Surrogate-model predictions

Task: estimate the ML-predicted HSE06 result for interstitial N and the Y_Ga substitutional defect side by side in zinc-blende GaSb.
Answer: binding energy (positive if they attract) (between neutral defects) 0.3 eV